According to ML-r²SCAN, Li1 Ni3 Si1 (Cmcm) has a mass density of 6.58 g/cm3.

At the ML-r2SCAN+rVV10 level, Ir2 Se3 (R3̄c) shows a mass density of 11.1 g/cm3.

At the ML-MS2 level, SnNbNi6 (P63/mmc) shows a mass density of 9.7 g/cm3.

At the ML-r2SCAN+rVV10 level, La1 Pt1 Zn1 (Pmma) shows a mass density of 10.1 g/cm3.

According to ML-r2SCAN+rVV10, Cl1 Hg1 I2 K1 (P2₁/m) has a mass density of 4.74 g/cm3.

According to ML-r²SCAN, Ag2 F9 Ga1 K3 (P2₁/m) has a mass density of 4.05 g/cm3.

According to ML-r²SCAN, Bi1 Ga2 Zr1 (P4/mmm) has a mass density of 8.67 g/cm3.

According to ML-r2SCAN+U, O6 Rh1 Sr2 W1 (P2₁/c) has a mass density of 7.40 g/cm3.

According to ML-r²SCAN, Mn3 S2 Se2 (P1̄) has a mass density of 4.63 g/cm3.

According to ML-r²SCAN, Bi1 Ti6 Tl1 (Fm3̄m) has a mass density of 7.84 g/cm3.

At the ML-r²SCAN level, BaPtV2O7 (Imma) shows a mass density of 5.46 g/cm3.

According to ML-r²SCAN, Ca1 Ge2 Ir3 (Cmcm) has a mass density of 12.0 g/cm3.